cubic TlCl(100) on monoclinic As2Se3(010) / ML-r2SCAN+rVV10 (remark: this method failed a lab check) / separation work: 0.26 J/m²
P42/mnm MgTa2O6(100) on Pnma YScO3(100) / ML-r2SCAN+rVV10 (remark: this method failed a lab check) / separation work: 2.47 J/m²